Rough figures, taken from calculations and perturbed at random.

For a system consisting of Ni migration by the vacancy mechanism in Ti (P63/mmc, hcp, on Ti's site, paired with a vacancy of Ti), the approximate r2SCAN solute-vacancy binding energy (positive = attractive) is 0.0 eV.
Within the approximate r2SCAN approximation, the solute-vacancy binding energy (positive = attractive) for vacancy-mediated Cr diffusion on the Ru sublattice in Ru takes the value 0.07 eV.
Here the solute-vacancy binding energy (positive = attractive) for vacancy-mediated Zr diffusion on the Mo sublattice in Mo is given by approximate r2SCAN as 0.12 eV.
In this work, the solute-vacancy binding energy (positive = attractive) for vacancy-mediated vanadium diffusion on the Rh sublattice in Rh at the approximate r2SCAN level is about -0.14 eV.
For vacancy-mediated W diffusion on the Ru sublattice in Ru, the approximate r2SCAN solute-vacancy binding energy (positive = attractive) is 0.04 eV.
The short answer is that the approximate r2SCAN solute-vacancy binding energy (positive = attractive) for vacancy-mediated Pd diffusion on the Al sublattice in Al is 0.04 eV.
We report the approximate r2SCAN solute-vacancy binding energy (positive = attractive) for vacancy-mediated Ta diffusion on the Ni sublattice in Ni as 0.24 eV.
The solute-vacancy binding energy (positive = attractive) for Sn migration by the vacancy mechanism in Ni (Fm-3m, fcc, on Ni's site, paired with a vacancy of Ni), according to approximate r2SCAN, is 0.4 eV.
Our approximate r2SCAN estimate of the solute-vacancy binding energy (positive = attractive) for vacancy-mediated Mn diffusion on the Cu sublattice in Cu is about 0.06 eV.
Going by approximate r2SCAN, the solute-vacancy binding energy (positive = attractive) for vacancy-mediated Al diffusion on the Pt sublattice in Pt should be about -0.02 eV.
Approximate r2SCAN puts the solute-vacancy binding energy (positive = attractive) for vacancy-mediated Re diffusion on the Ru sublattice in Ru at about -0.02 eV.
Our approximate r2SCAN estimate of the solute-vacancy binding energy (positive = attractive) for vacancy-mediated Ni diffusion on the Cu sublattice in Cu is 0.0 eV.
Question: For vacancy-mediated Ta diffusion on the Al sublattice in Al, what is the solute-vacancy binding energy (positive = attractive) in approximate r2SCAN? Answer: 0.2 eV.
